According to ML-r2SCAN, intermetallic Pd2Cu3Pt3 in No. 47 has a min. plasma freq. of 5.1 eV.
At the ML-r2SCAN level, nickel copper boride (Ni2Cu6B) in No. 166 shows a min. plasma freq. of 5.0 eV.
At the ML-r2SCAN level, intermetallic Y5Pd4Cu in No. 123 shows a min. plasma freq. of 5.0 eV.
According to ML-r2SCAN, intermetallic Sr2Ag3ZnGa4 in No. 189 has a min. plasma freq. of 4.1 eV.